Surrogate-model predictions

I4/mmm NbGa3(001) on I4/mcm TlInSe2(211) / surrogate r2SCAN+rVV10 (remark: this method failed a lab check: work of separation) / work of separation 1.09 J m⁻²
Fd-3m LiZn(111) on Fd-3m C(111) / surrogate r2SCAN+rVV10 (remark: this method failed a lab check: work of separation) / work of separation 3.04 J m⁻²
tetragonal Nb5Si3(101) on an α-BiTaO4(010) substrate / surrogate r2SCAN+rVV10 (remark: this method failed a lab check: work of separation) / work of separation 2.42 J m⁻²
cubic SiC2N4(100) on a half-Heusler YPtSb(100) substrate / surrogate r2SCAN+rVV10 / work of separation 1.86 J m⁻²
monoclinic Pd5B2(100) on a face-centered cubic Ni(110) substrate / surrogate r2SCAN+rVV10 / work of separation 3.85 J m⁻²
L10 NbIr(110) on a cubic SrHg(110) substrate / surrogate r2SCAN+rVV10 / work of separation 2.29 J m⁻²
cubic ZrO2(110) on an α-GaGeTe(0001) substrate / surrogate r2SCAN+rVV10 / work of separation 0.46 J m⁻²
hexagonal YCu5(11-21) on a rhombohedral RhF3(0001) substrate / surrogate r2SCAN+rVV10 (remark: this method failed a lab check: work of separation) / work of separation 4.11 J m⁻²
zircon-type HfSiO4(100) on a trigonal Pr2O3(0001) substrate / surrogate r2SCAN+rVV10 / work of separation 1.74 J m⁻²
cubic Pd13Te3(100) on a cubic BaSe(100) substrate / surrogate r2SCAN+rVV10 (remark: this method failed a lab check: work of separation) / work of separation 1.23 J m⁻²
orthorhombic Ir2Si(100) on a tetragonal TmOI(001) substrate / surrogate r2SCAN+rVV10 (remark: this method failed a lab check: work of separation) / work of separation 0.91 J m⁻²
Mg(0001) on Li2O(111) (antifluorite structure) / surrogate r2SCAN+rVV10 (remark: this method failed a lab check: a work of adhesion's change between two substrates) / work of separation 0.28 J m⁻²